Q: What does an ML model of the study of a defect (r2SCAN, against HSE06's band edges) give for an interstitial H atom in CuAl3O6 (copper aluminum oxide) [No. 10] (remark: further charges may be stable)?
A: The defect formation energy at mid-gap under the most favorable growth conditions is 0.23 eV.

Q: What does ML-r2SCAN with HSE06 band edges give for a Mg-on-Be antisite defect in CuMgBeAlS4 [No. 82] (at the allowed chemical potentials that minimize its formation energy) (remark: further charges may be stable)?
A: The E_form (EF at midgap) is 0.10 eV.